Mg$_{15}$VZn$_2$Ga$_2$ [Cmc2$_1$, #36] was studied in ML-r²SCAN, where its imaginary part of the dielectric constant at a wavelength of 633 nm equals 26.
Within ML-r²SCAN, Sr$_3$Zn$_2$In$_3$ [Cmcm, #63] is found to have an imaginary part of the dielectric constant at a wavelength of 633 nm of 18.
Within ML-r²SCAN, HfNi2MoPd2Rh2 [P3m1] is found to have an imaginary part of the dielectric constant at a wavelength of 633 nm of 33.
Within ML-r²SCAN, EuFe$_6$Si$_4$Ge$_2$ [Pmma, #51] is found to have an imaginary part of the dielectric constant at a wavelength of 633 nm of 19.
Within ML-r²SCAN, ZrCuAl$_2$ [P4/mmm, #123] is found to have an imaginary part of the dielectric constant at a wavelength of 633 nm of 15.
Within ML-r²SCAN, CaHf3 [P-6m2] is found to have an imaginary part of the dielectric constant at a wavelength of 633 nm of 19.
Within ML-r²SCAN, CaLaYSc$_2$Pd$_7$ [P6/mmm, #191] is found to have an imaginary part of the dielectric constant at a wavelength of 633 nm of 15.
Mo5NiIr4 [P4/mmm] was studied in ML-r²SCAN, where its imaginary part of the dielectric constant at a wavelength of 633 nm equals 38.